None of the values below was calculated or measured; each is a machine-learned estimate of what the named method would yield. Some random noise has been added.

The interfacial work of separation (both surfaces relaxed, impurity retained by the one that binds it more strongly) for TiN(001) bonded to fluorite-type NiSi2(110) with N at a coverage of 1/2 ML in between (remark: not checked against measurements), according to ML-estimated r2SCAN, is 0.0 J/m2.
Our ML-estimated HSE06 estimate of the binding energy (neutral pair relative to its separate neutral parts, positive if bound) for a complex of one H atom adsorbed on the sheet and an added Ni atom on top of the layer at nearest-neighbour separation in monolayer MoSe2 is 1.8 eV.
Next is RuAl(110) on Re-ended ReB2(0001) (rhenium diboride structure) with 0.75 ML of Cr trapped beneath the film (remark: this method has passed no lab check, and failed one on pairs that react), where ML-estimated r2SCAN+rVV10 puts the relaxed interfacial work of separation at about 4.6 J/m².
What does ML-estimated r2SCAN give for the energy of segregation (dopant at the optimal interface site minus dopant in the semiconductor) of the Cl interstitial located at the Si(001)/LaZn (relaxed from COD 9008827) boundary (remark: an idealized interface)? -6.1 eV.
Method: ML-estimated HSE06; property: pair dissociation energy (energy needed to split the neutral pair into isolated neutral defects); structure: the nearest-neighbour pair of an extra Cu atom on the monolayer and a single Co adatom in monolayer WSe2; value: 1.18 eV.
In this work, the pair binding energy (energy of the isolated neutral defects minus that of the neutral pair) for the Mo_Si substitutional defect directly beside the Na_Si substitutional defect in silicon at the ML-estimated HSE06 level is 1.8 eV.
The relaxed separation work (lower of the values for leaving the impurity on the film or on the substrate) obtained with ML-estimated r2SCAN for the Ni(111)/baddeleyite-type ZrO2(001) interface after the addition of 1.4e15 F atoms per square centimetre (remark: not checked against measurements) is 1.5 J/m2.
Going by ML-estimated HSE06, the total complex binding energy (summed formation energies of the neutral constituents minus that of the neutral cluster) for a dopant-vacancy complex of composition As3MgV in silicon should be 7.5 eV.
For the defect binding energy (pair and separate parts all uncharged, positive means bound) for In occupying one Ge site with substitutional Au on the Ge site as its nearest neighbour in Ge (Fd-3m), the ML-estimated HSE06 value is 0.4 eV.
According to ML-estimated HSE06, the pair binding energy for interstitial W with C at a site normally held by Sb as its nearest neighbour in GaSb (remark: all defects neutral) equals 1.79 eV.
Next is an interface between LaGe (relaxed from COD 7222537) and Si(110) containing a single Ru interstitial (remark: an idealized interface), where ML-estimated r2SCAN puts the bulk-to-interface transfer energy (dopant energy at the best interface site minus that in the semiconductor) at about -2.72 eV.
